Surrogate-model predictions

Within ML-HSE06, the Ni_i-O_i complex in diamond cubic Si (space group Fd-3m) is found to have a binding energy (positive if they attract) (Ni_i(0) + O_i(0) → Ni_i–O_i(0)) of 0.36 eV.